Surrogate-model predictions

estimated r²SCAN+rVV10 gives TaN (10-11) [P-62m]/SrGd2O4 (001) [Pnma] (remark: this method failed a lab check: work of separation) a work of separation of 2.1 J/m².